Predictions of a model fitted to DFT for possibly hypothetical materials (not simulated directly).

At the ML-r²SCAN+rVV10 with HSE06 band edges level, a cobalt dopant on a copper site in AlCu2GaTe4 (I-4, No. 82) (growth conditions giving the lowest defect formation energy) (remark: further charges may be stable) shows an energy of formation for net charge -1 with the electron chemical potential at the VBM of 2.1 eV.
According to ML-r²SCAN with HSE06 band edges, a lithium dopant on a cadmium site in CdCu2GeS2Se2 (C2, No. 5) (growth conditions giving the lowest defect formation energy) (remark: further charges may be stable) has an energy of formation for net charge -1 with the electron chemical potential at the VBM of 0.8 eV.
According to ML-r²SCAN with HSE06 band edges, a hydrogen interstitial defect in BeP2 (C2/c, No. 15) (growth conditions giving the lowest defect formation energy) (remark: further charges may be stable) has an energy of formation for net charge -1 with the electron chemical potential at the VBM of 3.5 eV.
At the ML-r²SCAN+rVV10 with HSE06 band edges level, an aluminum dopant on a zinc site in BeSe4Zn3 (Pnn2, No. 34) (growth conditions giving the lowest defect formation energy) (remark: further charges may be stable) shows an energy of formation for net charge -1 with the electron chemical potential at the VBM of 4.6 eV.
At the ML-r²SCAN with HSE06 band edges level, a phosphorus dopant on a boron site in B3O6Y (Ibam, No. 72) (growth conditions giving the lowest defect formation energy) (remark: further charges may be stable) shows an energy of formation for net charge -1 with the electron chemical potential at the VBM of 7.2 eV.
According to ML-r²SCAN+rVV10 with HSE06 band edges, interstitial S in Sb2S3 (P21/c) (in the growth that favours it most) (remark: further charges may be stable) has an energy of formation for net charge -1 with the electron chemical potential at the VBM of 2.9 eV.
According to ML-r²SCAN+rVV10 with HSE06 band edges, a lithium dopant on a cadmium site in chalcopyrite CdSb2Si (growth conditions giving the lowest defect formation energy) (remark: further charges may be stable) has an energy of formation for net charge -1 with the electron chemical potential at the VBM of 0.7 eV.
At the ML-r²SCAN with HSE06 band edges level, Gd vacancy in NaGdMo2O8 (I-4) (in the growth that favours it most) (remark: further charges may be stable) shows an energy of formation for net charge -1 with the electron chemical potential at the VBM of 7.5 eV.
According to ML-r²SCAN with HSE06 band edges, Cl on O's site in LaPO4 (I-4) (in the growth that favours it most) (remark: further charges may be stable) has an energy of formation for net charge -1 with the electron chemical potential at the VBM of 6.9 eV.
According to ML-r²SCAN with HSE06 band edges, a calcium-on-copper antisite in C2CaCuNa2O8 (P21/c, No. 14) (growth conditions giving the lowest defect formation energy) (remark: further charges may be stable) has an energy of formation for net charge -1 with the electron chemical potential at the VBM of 4.2 eV.
According to ML-r²SCAN with HSE06 band edges, a hydrogen interstitial defect in Cl2Zn (P42/mnm, No. 136) (growth conditions giving the lowest defect formation energy) (remark: further charges may be stable) has an energy of formation for net charge -1 with the electron chemical potential at the VBM of 5.9 eV.
At the ML-r²SCAN+rVV10 with HSE06 band edges level, a cadmium-site vacancy in ordered Zn0.2Cd0.8Te (R3m, No. 160) (growth conditions giving the lowest defect formation energy) (remark: further charges may be stable) shows an energy of formation for net charge -1 with the electron chemical potential at the VBM of 1.9 eV.
At the ML-r²SCAN with HSE06 band edges level, a sulfur dopant on a phosphorus site in CdIn7P9 (C2, No. 5) (growth conditions giving the lowest defect formation energy) (remark: further charges may be stable) shows an energy of formation for net charge -1 with the electron chemical potential at the VBM of 2.6 eV.
According to ML-r²SCAN with HSE06 band edges, a manganese dopant on a strontium site in double perovskite MgO6Sr2W (I4/m, No. 87) (growth conditions giving the lowest defect formation energy) (remark: further charges may be stable) has an energy of formation for net charge -1 with the electron chemical potential at the VBM of 5.8 eV.
According to ML-r²SCAN with HSE06 band edges, a sulfur-on-fluorine antisite in BaCuFS (P4/nmm, No. 129) (growth conditions giving the lowest defect formation energy) (remark: further charges may be stable) has an energy of formation for net charge -1 with the electron chemical potential at the VBM of 3.3 eV.
At the ML-r²SCAN with HSE06 band edges level, an arsenic dopant on a selenium site in Ca3Pd3Sb2Se11 (P63/m, No. 176) (growth conditions giving the lowest defect formation energy) (remark: further charges may be stable) shows an energy of formation for net charge -1 with the electron chemical potential at the VBM of 1.7 eV.
At the ML-r²SCAN+rVV10 with HSE06 band edges level, Si on Al's site in InAlSb2 (R3m) (in the growth that favours it most) (remark: further charges may be stable) shows an energy of formation for net charge -1 with the electron chemical potential at the VBM of 2.5 eV.
According to ML-r²SCAN with HSE06 band edges, Gd on Sr's site in SrSi7P10 (P1) (in the growth that favours it most) (remark: further charges may be stable) has an energy of formation for net charge -1 with the electron chemical potential at the VBM of 3.0 eV.
At the ML-r²SCAN with HSE06 band edges level, a gallium dopant on a bismuth site in Bi2O9Se3 (P21/c, No. 14) (growth conditions giving the lowest defect formation energy) (remark: further charges may be stable) shows an energy of formation for net charge -1 with the electron chemical potential at the VBM of 5.1 eV.
According to ML-r²SCAN with HSE06 band edges, an iron dopant on an oxygen site in Mg3O8V2 (R-3m, No. 166) (growth conditions giving the lowest defect formation energy) (remark: further charges may be stable) has an energy of formation for net charge -1 with the electron chemical potential at the VBM of 7.8 eV.
According to ML-r²SCAN with HSE06 band edges, a chlorine self-interstitial in Cl4MgSr (Cmc21, No. 36) (growth conditions giving the lowest defect formation energy) (remark: further charges may be stable) has an energy of formation for net charge -1 with the electron chemical potential at the VBM of 4.3 eV.
According to ML-r²SCAN+rVV10 with HSE06 band edges, an aluminum dopant on a beryllium site in BeHg2Te3 (Cmc21, No. 36) (growth conditions giving the lowest defect formation energy) (remark: further charges may be stable) has an energy of formation for net charge -1 with the electron chemical potential at the VBM of 2.3 eV.
At the ML-r²SCAN with HSE06 band edges level, a phosphorus dopant on a germanium site in GeN2Zn (Pna21, No. 33) (growth conditions giving the lowest defect formation energy) (remark: further charges may be stable) shows an energy of formation for net charge -1 with the electron chemical potential at the VBM of 5.6 eV.
According to ML-r²SCAN with HSE06 band edges, Si on B's site in RbNa2BO3 (Pmmn) (in the growth that favours it most) (remark: further charges may be stable) has an energy of formation for net charge -1 with the electron chemical potential at the VBM of 5.9 eV.